Machine-learning estimates, not calculations

Crystal; Space group; Case; Method; Remark; Result
zinc-blende GaP; -; Sc_Ga-Si_P associate; ML-predicted HSE; shallow levels aren't counted; transition level above valence band (0/-1) 0.19 eV
2H-MoS₂; P6₃/mmc; B_Mo-Na_Mo associate; ML-predicted HSE; shallow levels aren't counted; transition level above valence band (-2/-3) 1.07 eV
β-Si₃N₄; P6₃/m; Ag_Si-Sn_Si associate; ML-predicted HSE; -; binding energy (positive if they attract) (Ag_Si(+1) + Sn_Si(0) → Ag_Si–Sn_Si(+1)) 0.13 eV
cubic BAs; F4̄3m; Cᵢ-Naᵢ associate; estimated HSE; -; binding energy (positive if they attract) (C_i(0) + Na_i(+1) → C_i–Na_i(+1)) 0.6 eV
3C-SiC; -; diffusion of the Mo_C-V_C complex, charge state +2; surrogate r²SCAN; -; migration barrier 5.79 eV
HfZrO4; Pc; Ta on Hf's site next to Ta on Hf's site, an ordered alloy; surrogate HSE; -; binding energy (positive if they attract) (Ta_Hf(-3) + Ta_Hf(-3) → Ta_Hf–Ta_Hf(-6)) -0.67 eV
β-Ga₂O₃; -; Si_O-Zr_Ga associate; ML-HSE; -; binding energy (positive if they attract) (Fermi level at the conduction band's bottom) 0.76 eV
zinc-blende SiGe; F-43m; O on Ge's site next to interstitial K, an ordered alloy; surrogate HSE; -; binding energy (positive if they attract) (O_Ge(0) + K_i(+1) → O_Ge–K_i(+1)) 0.91 eV
Si-I; -; Cuᵢ-Mnᵢ associate; estimated HSE; -; binding energy (positive if they attract) (Cu_i(0) + Mn_i(0) → Cu_i–Mn_i(0)) 0.87 eV
zircon-type ZrSiO₄; -; diffusion of the As_O-V_O complex, charge state +3; ML-predicted HSE; -; migration barrier 2.83 eV
hexagonal BN; -; Ag_B-N_B associate; ML-estimated HSE; -; binding energy (positive if they attract) (Fermi level at mid-gap) 2.35 eV
polar orthorhombic HfO₂; Pca2₁; V_O-Mnᵢ associate; estimated HSE; -; binding energy (positive if they attract) (Fermi level at the conduction band's bottom) 0.71 eV